Machine-learning estimates, not calculations

crystal & symmetry & system & theory & remark & result \\
\hline
beta-Ga2O3 & - & C in an interstitial position next to a C-on-O substitution & estimated HSE06 & shallow levels aren't counted & (2+/+) thermodynamic transition level below the conduction band edge 1.67 eV \\
hexagonal GaN & - & O in an interstitial position next to F in an interstitial position & surrogate HSE06 & shallow levels aren't counted & (+/0) thermodynamic transition level below the conduction band edge 2.42 eV \\
beta-Si3N4 & #176 & Zn-on-Si substitution next to an Y-on-Si substitution & estimated HSE06 & shallow levels aren't counted & (2-/3-) thermodynamic transition level below the conduction band edge 3.2 eV \\
monoclinic ZrO2 & #14 & Ti-on-Zr substitution next to an In-on-Zr substitution & ML-predicted HSE06 & shallow levels aren't counted & (0/-) thermodynamic transition level below the conduction band edge 4.54 eV \\
2H-WSe2 & - & P-on-Se substitution next to a Mg-on-W substitution & estimated HSE06 & shallow levels aren't counted & (2-/3-) thermodynamic transition level below the conduction band edge 0.12 eV \\
bixbyite In2O3 & Ia-3 & Al on In's site next to Mo on In's site & ML-HSE06 & shallow levels aren't counted & (3+/2+) thermodynamic transition level below the conduction band edge 0.91 eV \\
alpha-quartz SiO2 & P3221 & interstitial Cu next to interstitial Cu & ML-estimated HSE06 & shallow levels aren't counted & (3+/2+) thermodynamic transition level below the conduction band edge 6.88 eV \\
HfSiO4 & #141 & Sc-on-Si substitution next to an O-on-Si antisite defect & ML-HSE06 & shallow levels aren't counted & (+/0) thermodynamic transition level below the conduction band edge 5.68 eV \\
rutile GeO2 & #136 & Zn-on-Ge substitution next to a Ga-on-Ge substitution & ML-estimated HSE06 & shallow levels aren't counted & (0/-) thermodynamic transition level below the conduction band edge 3.1 eV \\
anatase (TiO2) & - & Cu in an interstitial position next to an O monovacancy & estimated HSE06 & shallow levels aren't counted & (4+/3+) thermodynamic transition level below the conduction band edge 1.93 eV \\
ferroelectric orthorhombic HfO2 & - & Ta-on-Hf substitution next to a Mo-on-Hf substitution & ML-HSE06 & shallow levels aren't counted & (7-/8-) thermodynamic transition level below the conduction band edge 0.16 eV \\
cubic diamond (C) & - & Cu in an interstitial position next to S at a substitutional site & surrogate HSE06 & shallow levels aren't counted & (3+/2+) thermodynamic transition level below the conduction band edge 4.82 eV \\
wurtzite AlN & #186 & O in an interstitial position next to K in an interstitial position & ML-predicted HSE06 & shallow levels aren't counted & (+/-) thermodynamic transition level below the conduction band edge 3.02 eV \\
diamond cubic Si & Fd-3m & interstitial Cr next to interstitial Fe & ML-predicted HSE06 & shallow levels aren't counted & (+/0) thermodynamic transition level below the conduction band edge 0.11 eV \\
wurtzite BeO & #186 & H in an interstitial position next to a Nb-on-Be substitution & ML-predicted HSE06 & shallow levels aren't counted & (0/-) thermodynamic transition level below the conduction band edge 1.97 eV \\
ordered Hf0.5Zr0.5O2 & #7 & N in an interstitial position next to a Te-on-O substitution, ordered mixed crystal & ML-HSE06 & shallow levels aren't counted & (5+/4+) thermodynamic transition level below the conduction band edge 4.41 eV \\
Si2N2O & #36 & C in an interstitial position next to a Te-on-O substitution & surrogate HSE06 & shallow levels aren't counted & (0/-) thermodynamic transition level below the conduction band edge 2.2 eV \\